# Estimates from a network trained on simulations for known or invented materials (not simulated directly)

ML-DFT (r2SCAN) run on SrAg2Sb in Pmmn finished: estimated E_gap with SO coupling = 0.00 eV
ML-r2SCAN + SOC run on K8ThO6 in R-3 finished: band gap Eg including spin-orbit coupling (r2SCAN) = 1.82 eV
ML-DFT (r2SCAN) run on AgAl5O8 in C2, at 300 K finished: lattice thermal conductivity at a crystallite size of 100 nm = 3.82 W/(m K)
ML-DFT (r2SCAN) run on La4Rh3 in R-3m finished: optical reflectivity R at 650 nm = 53.0 %
ML-DFT (r2SCAN) run on La2Pt6N3 in I41/amd finished: imaginary part of the interband dielectric function at 1.25 eV = 22.4
ML-DFT (r2SCAN) run on Cu4Rh4Si in R-3m finished: E(lowest non-FM order) − E(FM) = 1 meV per magnetic atom
ML-hybrid DFT (HSE06) run on Mg2GaRuO6 in R3 finished: birefringence Δn = 0.032
ML-DFT (r2SCAN) run on P5Cu6Ga in Cmmm finished: E_coh (SOC) = 3.65 eV atom⁻¹